Within ML-r2SCAN+rVV10, amorphous Te₉₁Hf₉ (remark: a learned potential made the glass) is found to have a density of 5.89 g/cm³.

Within ML-r2SCAN+rVV10, amorphous Si₀.₇₃B₀.₂Al₀.₀₇O₀.₈₂N₀.₇ (remark: a learned potential made the glass) is found to have a density of 2.56 g/cm³.

Within ML-r2SCAN+rVV10, amorphous Se₅₂S₂₈Ge₁₅Ag₅ (remark: a learned potential made the glass) is found to have a density of 3.92 g/cm³.

Within ML-r²SCAN, amorphous Si80P16Cr4 (remark: a learned potential made the glass) is found to have a density of 3.40 g/cm³.

Within ML-r2SCAN+rVV10, amorphous Te78N16Al6 oxynitride with 10% N (remark: a learned potential made the glass) is found to have a density of 5.20 g/cm³.

amorphous Zn49In41Si10 oxide was studied in ML-r2SCAN+rVV10 (remark: a learned potential made the glass), where its density equals 5.87 g/cm³.

Within ML-r2SCAN+rVV10, amorphous TiO₂-La₂O₃-TeO₂ (molar ratio 58.9:22.7:18.4) (remark: a learned potential made the glass) is found to have a density of 5.19 g/cm³.

Within ML-r2SCAN+rVV10, amorphous Al51B49 oxynitride with 39% N (remark: a learned potential made the glass) is found to have a density of 2.64 g/cm³.

amorphous Si₀.₇₂Mg₀.₂₈O₀.₇₆N₀.₆₄ was studied in ML-r2SCAN+rVV10 (remark: a learned potential made the glass), where its density equals 2.83 g/cm³.

amorphous PbO-SiO₂-Al₂O₃ (molar ratio 70.6:22.5:7) was studied in ML-r2SCAN+rVV10 (remark: a learned potential made the glass), where its density equals 6.80 g/cm³.

amorphous Si₀.₅₈Al₀.₄₂O₀.₃N was studied in ML-r2SCAN+rVV10 (remark: a learned potential made the glass), where its density equals 3.03 g/cm³.

amorphous Ge15As30Ga12Te43 was studied in ML-r2SCAN+rVV10 (remark: a learned potential made the glass), where its density equals 5.24 g/cm³.

amorphous ZnO-In₂O₃-SnO₂ (19 mol% In₂O₃ and 10.7 mol% SnO₂, balance ZnO) was studied in ML-r2SCAN+rVV10 (remark: a learned potential made the glass), where its density equals 6.23 g/cm³.

Within ML-r2SCAN+rVV10, amorphous Al₃₈As₂₇S₂₅Te₁₀ (remark: a learned potential made the glass) is found to have a density of 3.71 g/cm³.

Within ML-r2SCAN+rVV10, amorphous AlO₀.₈₅N₀.₄₄ (remark: a learned potential made the glass) is found to have a density of 3.10 g/cm³.

Within ML-r2SCAN+rVV10, amorphous Ga₀.₅₄Zr₀.₂₅Si₀.₁₃B₀.₀₈O₀.₉₅N₀.₄₉ (remark: a learned potential made the glass) is found to have a density of 4.78 g/cm³.

Within ML-r²SCAN, amorphous Fe₈₁Co₁₀W₅B₄ (remark: a learned potential made the glass) is found to have a density of 8.51 g/cm³.

Within ML-r2SCAN+rVV10, amorphous Si₀.₇₉Lu₀.₁₄Al₀.₀₇O₀.₃₉N (remark: a learned potential made the glass) is found to have a density of 3.89 g/cm³.

amorphous Al₀.₆₂Sr₀.₂₂Ba₀.₁₆O₀.₈₇N₀.₂₉ was studied in ML-r2SCAN+rVV10 (remark: a learned potential made the glass), where its density equals 3.94 g/cm³.

amorphous ZrO₂-TiO₂ (46 mol% TiO₂, balance ZrO₂) was studied in ML-r2SCAN+rVV10 (remark: a learned potential made the glass), where its density equals 4.83 g/cm³.

Within ML-r2SCAN+rVV10, amorphous HfO₂-Al₂O₃ (molar ratio 75.8:24.2) (remark: a learned potential made the glass) is found to have a density of 7.55 g/cm³.

amorphous Ge4Te68Se28 was studied in ML-r2SCAN+rVV10 (remark: a learned potential made the glass), where its density equals 5.36 g/cm³.

Within ML-r2SCAN+rVV10, amorphous Se₄₇As₃₃Ge₁₅S₅ (remark: a learned potential made the glass) is found to have a density of 4.26 g/cm³.

Within ML-r²SCAN, amorphous Ti₆₂Co₁₅Si₁₃B₁₀ (remark: a learned potential made the glass) is found to have a density of 5.06 g/cm³.